K2LiVO4 (Cmc2_1); ML-HSE06; estimated energy band gap 5.70 eV
Mn3SiSe5(1 0 1) surface (P222_1); ML-r2SCAN+rVV10; surface energy 0.55 J/m²
Sr3AuAl3Ge2 (P-62m); ML-r2SCAN+rVV10; elastic shear modulus 43.2 GPa
NH4KI2 (I4_1/amd), K(i); ML-HSE06 (remark: further charges may be stable); (+1/0) donor level above the valence band 4.77 eV
Ca28Bi4Te7As6O18 (P2_1); ML-r2SCAN; E_form -2.37 eV per atom
Te0.61Se0.27Al0.12 glass; ML-r2SCAN with HSE06's shift (remark: a learned potential made the glass; this method failed a lab check); estimated Tauc band gap 0.68 eV
Zr0.49Hf0.3La0.21Ox glass; ML-r2SCAN with HSE06's shift (remark: a learned potential made the glass; this method failed a lab check); estimated Tauc band gap 5.25 eV
orthorhombic Cu3Sn(021)/cubic AlSb(110) interface; ML-r2SCAN+rVV10 (remark: this method failed a lab check); work of separation per unit area 1.10 J/m²